Ca2K3SbO6 [Fddd, orthorhombic] by ML-r2SCAN -> electron density of states mass 0.45 m_e
NaCu4(AsO4)3 [C2/c] by ML-r2SCAN -> electron density of states mass 9.4 m_e